Approximate values from a learned model for known or invented materials (not first-principles results)

Compound & Space group & Functional & Plasma energy [eV] \\
\hline
Ca2CoCu4Ga3 & P-4m2 & ML-r2SCAN & 3.82 \\